triclinic neodymium borate, point defect Nd_B by ML-DD-RSH-CAM (remark: further charges may be stable; 4f levels left out) => transition level ε(0/+1) measured from the VBM 1.9 eV
ScPa4S8 (space group R-3m), Sc and Pa on each other's sites, charge: 0 by ML-DFT-r2SCAN => defect formation energy E_form of a closely spaced antisite pair 0.2 eV
Co₁₀Ni₅Pd₂Rh₃ (space group I4/mmm, No. 139) by ML-DFT-r2SCAN => G-modulus 92 GPa
AgMgFeF₆ (space group C2/c, No. 15) by ML-DFT-r2SCAN (remark: without LO-TO splitting) => top zone-centre optical mode 546 1/cm